Estimated by a model fitted to DFT

| Formula | Theory | W_sep [J/m^2] |
|---|---|---|
| AlAs(110) [F-43m] grown on Cs2O(10-14) [R-3m] | ML-r2SCAN+rVV10 | 0.46 |